# A fitted model's guesses for known or invented materials (not calculations)

Compound; Symmetry; Functional; Estimated band gap [eV]
orthorhombic Sr5CaAg6; Immm; ML-r2SCAN meta-GGA; 0.0
Mg2CaPI3; P21/m; ML-r2SCAN+rVV10; 2.6